Estimated by a model fitted to DFT

Tl(0001) on LaAlO3(10−14) (rhombohedral perovskite structure) was studied in ML-predicted r2SCAN+rVV10 (remark: this method failed a lab check: a work of adhesion's change between two substrates), where its work of separation equals 0.53 J/m2. Within ML-predicted r2SCAN+rVV10, P4/mcc NbTe4(100) on Cmcm Pd3S(110) is found to have a work of separation of 1.72 J/m2. P63/mmc Be(0001) on P213 RhSi(111) was studied in ML-predicted r2SCAN+rVV10, where its work of separation equals 3.58 J/m2. cubic Ca(100) with a hexagonal Ta3AlC2(0001) overlayer was studied in ML-predicted r2SCAN+rVV10, where its work of separation equals 2.1 J/m2. the Sr(001)/NbSi2(11−21) interface was studied in ML-predicted r2SCAN+rVV10 (remark: this method has passed no lab check, and failed one on pairs that react), where its work of separation equals 1.62 J/m2. orthorhombic Ca3AsN(100) with a cubic YPtSb(110) overlayer was studied in ML-predicted r2SCAN+rVV10, where its work of separation equals 1.45 J/m2. tetragonal HgCdTe2(001) [zincblende (100)] with an orthorhombic Nb2B3(010) overlayer was studied in ML-predicted r2SCAN+rVV10 (remark: this method failed a lab check: work of separation), where its work of separation equals 2.14 J/m2. hexagonal Na3P(10-10) with a hexagonal Nd(0001) overlayer was studied in ML-predicted r2SCAN+rVV10 (remark: this method failed a lab check: work of separation), where its work of separation equals 0.78 J/m2. Within ML-predicted r2SCAN+rVV10, the Os(0001)/Sr-terminated SrHfO3(101) interface (remark: this method failed a lab check: a work of adhesion's change between two substrates) is found to have a work of separation of 0.87 J/m2. tetragonal CsAuCl3(001) with a cubic Au(100) overlayer was studied in ML-predicted r2SCAN+rVV10 (remark: this method failed a lab check: work of separation), where its work of separation equals 0.25 J/m2. Within ML-predicted r2SCAN+rVV10, cubic MgSe(100) with a cubic LaMg2(100) overlayer (remark: this method failed a lab check: work of separation) is found to have a work of separation of 0.86 J/m2. Within ML-predicted r2SCAN+rVV10, trigonal Sm2O2S(01-11) with a tetragonal RuO2(110) overlayer (remark: this method failed a lab check: work of separation) is found to have a work of separation of 1.61 J/m2. Within ML-predicted r2SCAN+rVV10, monoclinic TaSb2(20-1) with a tetragonal TaNi2(001) overlayer is found to have a work of separation of 2.9 J/m2. Within ML-predicted r2SCAN+rVV10, tetragonal MoO2(100) with a hexagonal LaCu2(10-10) overlayer is found to have a work of separation of 2.42 J/m2. Within ML-predicted r2SCAN+rVV10, the Ir(001)/Si-terminated W5Si3(110) interface (remark: this method has passed no lab check, and failed one on pairs that react) is found to have a work of separation of 4.72 J/m2. Fm-3m SrS(100) on P-62m NaO(10-10) was studied in ML-predicted r2SCAN+rVV10, where its work of separation equals 0.92 J/m2. Within ML-predicted r2SCAN+rVV10, cubic LaPt2(111) with a hexagonal Co(10-10) overlayer is found to have a work of separation of 3.13 J/m2. orthorhombic KAuO2(010) with a tetragonal Sn(110) overlayer was studied in ML-predicted r2SCAN+rVV10 (remark: this method failed a lab check: work of separation), where its work of separation equals 0.3 J/m2. Pm-3m TmMg(100) on Fm-3m HfB12(111) was studied in ML-predicted r2SCAN+rVV10, where its work of separation equals 4.52 J/m2. Within ML-predicted r2SCAN+rVV10, tetragonal AgGaS2(110) with a cubic Ir(110) overlayer (remark: this method failed a lab check: work of separation) is found to have a work of separation of 2.38 J/m2. cubic PbS(111) with a hexagonal WC(10-11) overlayer was studied in ML-predicted r2SCAN+rVV10 (remark: this method failed a lab check: work of separation), where its work of separation equals 1.94 J/m2. cubic C(100) with a rhombohedral LaCuO3(01-12) overlayer was studied in ML-predicted r2SCAN+rVV10 (remark: this method failed a lab check: work of separation), where its work of separation equals 6.74 J/m2. cubic CaS(100) with a cubic PaIr3(111) overlayer was studied in ML-predicted r2SCAN+rVV10 (remark: this method failed a lab check: work of separation), where its work of separation equals 1.35 J/m2. Within ML-predicted r2SCAN+rVV10, Sc(0001) on Ti2N(111) (anti-rutile structure) (remark: this method has passed no lab check, and failed one on pairs that react) is found to have a work of separation of 3.01 J/m2.